Surrogate-model predictions

## LaMg(100)/Sr3Sn2O7(100) stack
ML-predicted r²SCAN+rVV10 results
remark: this method failed a lab check: work of separation
ideal work of separation: 1.68 J/m^2

## Pm-3m FeRh(110) on Fd-3m C(110)
ML-predicted r²SCAN+rVV10 results
remark: this method failed a lab check: work of separation
ideal work of separation: 4.23 J/m^2

## TbHg(111)/ThIr5(11-21) stack
ML-predicted r²SCAN+rVV10 results
ideal work of separation: 3.96 J/m^2

## BaAgSb(10-10)/hexagonal MoTe2(0001) stack
ML-predicted r²SCAN+rVV10 results
ideal work of separation: 0.54 J/m^2

## Ta2GaC(0001)/TbTe(100) stack
ML-predicted r²SCAN+rVV10 results
ideal work of separation: 2.19 J/m^2

## TbMg(100)/YH2(111) stack
ML-predicted r²SCAN+rVV10 results
ideal work of separation: 1.69 J/m^2

## LiZn(100)/BaNbO3(100) stack
ML-predicted r²SCAN+rVV10 results
ideal work of separation: 1.75 J/m^2

## Na(110) on top of YVO4(100)
ML-predicted r²SCAN+rVV10 results
remark: this method failed a lab check: a work of adhesion's change between two substrates
ideal work of separation: 0.75 J/m^2

## F-43m ScNiBi(100) on I-42d CdSiAs2(101)
ML-predicted r²SCAN+rVV10 results
ideal work of separation: 1.18 J/m^2

## Fm-3m Rh(100) on Cmcm HfTe5(021)
ML-predicted r²SCAN+rVV10 results
ideal work of separation: 2.3 J/m^2

## Ti3AlC2(0001)/YAg(111) stack
ML-predicted r²SCAN+rVV10 results
ideal work of separation: 3.03 J/m^2

## Ni3Ge(110)/Co2MnSn(111) stack
ML-predicted r²SCAN+rVV10 results
ideal work of separation: 4.65 J/m^2

## CuAlSe2(101)/rhombohedral GeTe(11-20) stack
ML-predicted r²SCAN+rVV10 results
ideal work of separation: 0.62 J/m^2

## P63/mmc Zr(0001) on C2/m SrBi2O4(100)
ML-predicted r²SCAN+rVV10 results
remark: this method failed a lab check: work of separation
ideal work of separation: 2.17 J/m^2

## Cu2ZnSnS4(100)/BeSe(110) stack
ML-predicted r²SCAN+rVV10 results
ideal work of separation: 0.55 J/m^2

## YIr2(110)/rhombohedral Ga2O3(01-12) stack
ML-predicted r²SCAN+rVV10 results
remark: this method failed a lab check: work of separation
ideal work of separation: 2.5 J/m^2